Rough figures, taken from calculations and perturbed at random

## fluorite-type CaF2, Sb hopping between interstitial positions, q=-1
approximate r2SCAN results
remark: The lowest form's or the saddle's largest moves, in the smaller cell and then in HSE06, add up to over 0.8 Å, so HSE06's value is less sure
3D migration barrier: 0.51 eV

## zircon-type ZrSiO4, Ta hopping between interstitial positions, q=+5
approximate r2SCAN results
ΔE_m ([0 0 1] direction): 1.57 eV